Approximate values from a learned model for materials that may not exist:

Q: What does ML-r2SCAN meta-GGA give for Cr5S4 (P2/m, no. 10)?
A: The bulk modulus is 65 GPa.